Estimates, from a fitted model

For each compound: ML-estimated elastic constant c11 [GPa]; ML-estimated polycrystalline bulk modulus [GPa]; ML-estimated thermal conductivity [W m⁻¹ K⁻¹]; ML-estimated formation enthalpy [eV/atom]; ML-estimated thermal expansion coefficient α [10⁻⁶/K]
Co5Si3 = 323, 208, 13, -0.45, 12
ZrAl2.8Sb0.2 = 212, 103, 26, -0.53, 13
Rb11HfPb3Cl21 = 28.6, 14.3, 0.42, -1.95, 34
Ba3ZnRhO6 = 155, 106, 1.5, -2.30, 14
F2 = 6.3, 4.01, 2.3, -0.22, 44
ZnGa1.04Al0.96O4 = 305, 197, 8, -2.62, 7.1
Yb0.3Gd0.7Al3 = 149, 78, 20, -0.42, 15
Rb3SmNi3Br3Cl9 = 37.5, 20.7, 0.75, -1.65, 27
Co3Br7 = 47.8, 15.8, 2.0, -0.70, 25
Mg0.8B0.2 = 108, 52, 74, -0.06, 18
Rb0.96Cs0.04 = 3.42, 2.42, 42, -0.01, 65
ErSi3 = 155, 96, 22, -0.42, 13
Tl3Se3Sb = 30.5, 19.2, 0.32, -0.35, 22
Sr(HO)2 = 87, 31.8, 8, -2.01, 14
Co1.13Fe0.87 = 253, 181, 120, -0.10, 9
SrAs4Ir6 = 316, 203, 8, -0.43, 9
K3HgI5 = 19.4, 10.9, 0.43, -1.23, 35
cubic YNbGa (Im-3m, cubic) = 140, 92, 12, -0.47, 10
Ti1.06Ni0.94 = 184, 146, 14, -0.32, 12
Ba0.4La0.001F2.6 = 28.0, 19.3, 1.1, -1.66, 29
MgSnF6 = 48.1, 17.0, 6.3, -3.20, 26
TaP0.0768B1.8432 = 585, 314, 49, -0.66, 6.7
LiPb2Cl5 = 34.9, 24.5, 0.52, -1.44, 32